Estimated by a model fitted to DFT

- Mg (0001) bonded to B-terminated NbB2 (0001): surrogate r2SCAN+rVV10 (remark: this method has passed no lab check, and failed one on pairs that react) reversible work per unit area to separate the interface into two free surfaces 3.06 J m-2
- Ag (100) (Fm-3m)/AlInAs2 (112) (P-4m2) [zincblende (110)] interface: surrogate r2SCAN+rVV10 (remark: this method failed a lab check: work of separation) work per unit area to separate the interface into two free surfaces 1.19 J m-2
- I4/mcm TiSb2(110) on P6/mmm YCu5(10-10): surrogate r2SCAN+rVV10 work per unit area to separate the interface into two free surfaces 2.19 J m-2
- Al (111) bonded to BaF2 (111): surrogate r2SCAN+rVV10 (remark: this method failed a lab check: a work of adhesion's change between two substrates) reversible work per unit area to separate the interface into two free surfaces 0.51 J m-2
- CuAl (10-1) (C2/m)/PrPt2 (100) (Fd-3m) interface: surrogate r2SCAN+rVV10 work per unit area to separate the interface into two free surfaces 3.23 J m-2
- P63/mmc Sr(10-10) on Im-3m V(100): surrogate r2SCAN+rVV10 work per unit area to separate the interface into two free surfaces 1.53 J m-2
- PtAl (110) (P213)/Cu3NbSe4 (110) (P-43m) interface: surrogate r2SCAN+rVV10 (remark: this method failed a lab check: work of separation) work per unit area to separate the interface into two free surfaces 1.25 J m-2
- Cd (0001) bonded to β-silicon nitride-type Si3N4 (0001): surrogate r2SCAN+rVV10 (remark: this method failed its lab check) reversible work per unit area to separate the interface into two free surfaces 0.94 J m-2
- Co2FeGa (100) (Fm-3m)/RhSi (100) (P213) interface: surrogate r2SCAN+rVV10 work per unit area to separate the interface into two free surfaces 3.62 J m-2
- Ni(001) on Ti-ended Ti2SC(0001) (211 MAX structure): surrogate r2SCAN+rVV10 (remark: this method has passed no lab check, and failed one on pairs that react) reversible work per unit area to separate the interface into two free surfaces 5.14 J m-2
- P63/mcm Y5Ge3(10-10) on Fm-3m Cu(100): surrogate r2SCAN+rVV10 work per unit area to separate the interface into two free surfaces 2.78 J m-2
- Ca (001) bonded to quartz-type GeO2 (0001): surrogate r2SCAN+rVV10 (remark: this method failed a lab check: a work of adhesion's change between two substrates) reversible work per unit area to separate the interface into two free surfaces 2.41 J m-2